Estimated by a model fitted to DFT

TaB₂(10-12) [P6/mmm] grown on KPrS₂(10-14) [R-3m] | estimated r2SCAN+rVV10 (remark: this method failed a lab check: work of separation) | ideal work of separation (W_sep) 1.35 J/m^2
YNi₂(110) [Fd-3m] grown on TaN(10-11) [P-62m] | estimated r2SCAN+rVV10 | ideal work of separation (W_sep) 3.67 J/m^2
Nb₃Se₄(10-10) [P6₃/m] grown on InBi(001) [P4/nmm] | estimated r2SCAN+rVV10 | ideal work of separation (W_sep) 0.81 J/m^2
Pmmn TaNi3(100) on Fm-3m Li2Te(110) | estimated r2SCAN+rVV10 (remark: this method failed a lab check: work of separation) | ideal work of separation (W_sep) 1.33 J/m^2
Fd-3m LiZn(100) on Fd-3m NdPt2(100) | estimated r2SCAN+rVV10 | ideal work of separation (W_sep) 2.46 J/m^2
Hf(0001) deposited on B-terminated W₂B(001) | estimated r2SCAN+rVV10 (remark: this method has passed no lab check, and failed one on pairs that react) | separation work 4.85 J/m^2
Mo₃Si(110) [Pm-3n] grown on Li₃NbO₄(110) [I-43m] | estimated r2SCAN+rVV10 (remark: this method failed a lab check: work of separation) | ideal work of separation (W_sep) 1.63 J/m^2
I4/mcm Mo2B(211) on I4/m Nb5Te4(110) | estimated r2SCAN+rVV10 | ideal work of separation (W_sep) 2.14 J/m^2
P-6m2 NbN(10-10) on Pm-3m YPt3(100) | estimated r2SCAN+rVV10 | ideal work of separation (W_sep) 2.8 J/m^2
Fd-3m SrPd2(100) on I4/mmm Sr4As2O(001) | estimated r2SCAN+rVV10 (remark: this method failed a lab check: work of separation) | ideal work of separation (W_sep) 1.36 J/m^2
Ag₂SiO₃(001) [P2₁2₁2₁] grown on Rb₂ZnCl₄(001) [Pnma] | estimated r2SCAN+rVV10 | ideal work of separation (W_sep) 0.56 J/m^2
FePt(001) [P4/mmm] grown on SiO₂(100) [P4₁2₁2] | estimated r2SCAN+rVV10 (remark: this method failed a lab check: work of separation) | ideal work of separation (W_sep) 2.44 J/m^2
Mo₅Ge₃(101) [I4/mcm] grown on MoO₂(101) [P4₂/mnm] | estimated r2SCAN+rVV10 | ideal work of separation (W_sep) 2.76 J/m^2
Ti₂AlC(0001) [P6₃/mmc] grown on Cu₃Al(100) [Pmmn] | estimated r2SCAN+rVV10 | ideal work of separation (W_sep) 4.16 J/m^2
Sr(10-10) [P6₃/mmc] grown on SbI₃(0001) [R-3] | estimated r2SCAN+rVV10 (remark: this method failed a lab check: work of separation) | ideal work of separation (W_sep) 1.6 J/m^2
CuRhO₂(01-12) [R-3m] grown on NaRhO₂(10-14) [R-3m] | estimated r2SCAN+rVV10 | ideal work of separation (W_sep) 2.55 J/m^2